Learned estimates of DFT results (not calculations)

[ML-r2SCAN+rVV10] Ba3Te2Br (C2/m): plasma frequency = 2.9 eV
[ML-r2SCAN+rVV10] amorphous B2O3-TiO2-Y2O3 (molar ratio 59:29.1:12) (remark: a learned potential made the glass): elastic modulus (E) = 66 GPa